Surrogate-model predictions

* TiSi2 (111) (Fddd) deposited on hexagonal MoC (10-10): estimated r2SCAN+rVV10 work of separation (WoS) 3.1 J/m2
* cubic Ag (111) deposited on orthorhombic FeSi2 (110): estimated r2SCAN+rVV10 (remark: this method failed a lab check: work of separation) work of separation (WoS) 2.28 J/m2
* Fm-3m La(111) on Pna21 MgSiN2(100): estimated r2SCAN+rVV10 (remark: this method failed a lab check: work of separation) work of separation (WoS) 2.26 J/m2
* orthorhombic SrNbO3 (010) deposited on cubic SrPd2 (100): estimated r2SCAN+rVV10 work of separation (WoS) 2.05 J/m2
* monoclinic Ni3Sn4 (20-1) deposited on monoclinic V2O5 (001): estimated r2SCAN+rVV10 (remark: this method failed a lab check: work of separation) work of separation (WoS) 1.03 J/m2
* P63mc MoN(10-10) on Pnma BaH2(100): estimated r2SCAN+rVV10 (remark: this method failed a lab check: work of separation) work of separation (WoS) 2 J/m2
* F-43m AlSb(110) on R-3m CdCN2(01-12): estimated r2SCAN+rVV10 work of separation (WoS) 0.57 J/m2
* Ni (111)/W2C (111) interface: estimated r2SCAN+rVV10 (remark: this method has passed no lab check, and failed one on pairs that react) interfacial cleavage energy 3.82 J/m2
* tetragonal MoO2 (100) deposited on orthorhombic Ca2Sn (001): estimated r2SCAN+rVV10 (remark: this method failed a lab check: work of separation) work of separation (WoS) 1.7 J/m2
* P21/c La2SiO5(100) on Fm-3m LiCl(100): estimated r2SCAN+rVV10 work of separation (WoS) 0.78 J/m2
* cubic Cu (111) deposited on monoclinic LaNbO4 (110): estimated r2SCAN+rVV10 (remark: this method failed a lab check: work of separation) work of separation (WoS) 0.8 J/m2
* tetragonal HfO2 (100) deposited on rhombohedral Ge4As2Te7 (0001): estimated r2SCAN+rVV10 work of separation (WoS) 0.54 J/m2